LiBaPaO$_{5}$ (#146) by ML-r2SCAN+SOC -> energy separation of the spin-split conduction bands 21.3 meV
Na6U2W4O21 (P-1) by ML-r2SCAN+SOC -> energy separation of the spin-split conduction bands 0.0 meV
Np$_{2}$BrCl$_{5}$ (#38) by ML-r2SCAN+SOC -> energy separation of the spin-split conduction bands 4.0 meV
SrC$_{2}$Br$_{2}$ (#12) by ML-r2SCAN+SOC -> energy separation of the spin-split conduction bands 0.0 meV
KIn$_{2}$F$_{7}$ (#166) by ML-r2SCAN+SOC -> energy separation of the spin-split conduction bands 0.0 meV
Sr$_{3}$SbAs (#14) by ML-r2SCAN+SOC -> energy separation of the spin-split conduction bands 0.0 meV
Li$_{2}$SrGeTe$_{4}$ (#9) by ML-r2SCAN+SOC -> energy separation of the spin-split conduction bands 0.1 meV
AcMgIO$_{6}$ (#149) by ML-r2SCAN+SOC -> energy separation of the spin-split conduction bands 0.0 meV
Ra6Cd2Sb6P4O33 (P3m1) by ML-r2SCAN+SOC -> energy separation of the spin-split conduction bands 0.0 meV
Sr$_{24}$Hf$_{7}$ZrO$_{40}$ (#65) by ML-r2SCAN+SOC -> energy separation of the spin-split conduction bands 0.0 meV
Ca$_{3}$V$_{2}$O$_{8}$ (#14) by ML-r2SCAN+SOC -> energy separation of the spin-split conduction bands 0.0 meV
Al2Si7C7N2 (P3m1) by ML-r2SCAN+SOC -> energy separation of the spin-split conduction bands 0.0 meV
C$_{8}$H$_{6}$Cl$_{2}$CaN$_{4}$ (#13) by ML-r2SCAN+SOC -> energy separation of the spin-split conduction bands 0.0 meV
MnV$_{2}$Te$_{2}$O$_{10}$ (#2) by ML-r2SCAN+SOC -> energy separation of the spin-split conduction bands 0.0 meV
Ba$_{2}$GdTaO$_{6}$ (#225) by ML-r2SCAN+SOC -> energy separation of the spin-split conduction bands 0.0 meV
Ba$_{4}$Bi$_{2}$O (#4) by ML-r2SCAN+SOC -> energy separation of the spin-split conduction bands 0.0 meV
Ge14H17FO2 (P-1) by ML-r2SCAN+SOC -> energy separation of the spin-split conduction bands 0.0 meV
N17La14S (P-1) by ML-r2SCAN+SOC -> energy separation of the spin-split conduction bands 0.0 meV
Na2Sn2S3 (C2/c) by ML-r2SCAN+SOC -> energy separation of the spin-split conduction bands 0.0 meV
CaCu$_{2}$SnSe$_{4}$ (#23) by ML-r2SCAN+SOC -> energy separation of the spin-split conduction bands 0.1 meV
Hg6H6N2O3 (P-1) by ML-r2SCAN+SOC -> energy separation of the spin-split conduction bands 0.0 meV
Rb$_{2}$RhAgH$_{6}$ (#164) by ML-r2SCAN+SOC -> energy separation of the spin-split conduction bands 0.0 meV
TlPbYBr6 (P-31c) by ML-r2SCAN+SOC -> energy separation of the spin-split conduction bands 0.0 meV
La$_{3}$H$_{11}$NO$_{7}$As$_{2}$Sc (#2) by ML-r2SCAN+SOC -> energy separation of the spin-split conduction bands 0.0 meV
BaAuF$_{5}$ (#2) by ML-r2SCAN+SOC -> energy separation of the spin-split conduction bands 0.0 meV
C$_{4}$H$_{6}$CuN$_{3}$O$_{6}$ (#8) by ML-r2SCAN+SOC -> energy separation of the spin-split conduction bands 0.1 meV
Ag12H12Br4O2 (C2/c) by ML-r2SCAN+SOC -> energy separation of the spin-split conduction bands 0.0 meV
Fr2TiI2Br4 (I4/mmm) by ML-r2SCAN+SOC -> energy separation of the spin-split conduction bands 0.0 meV
Sr4CeS6 (C2) by ML-r2SCAN+SOC -> energy separation of the spin-split conduction bands 2.9 meV
K$_{2}$TlLaF$_{8}$ (#10) by ML-r2SCAN+SOC -> energy separation of the spin-split conduction bands 0.0 meV
LiTaS$_{2}$ (#194) by ML-r2SCAN+SOC -> energy separation of the spin-split conduction bands 0.0 meV
C$_{6}$H$_{6}$AuLiN$_{4}$ (#14) by ML-r2SCAN+SOC -> energy separation of the spin-split conduction bands 0.0 meV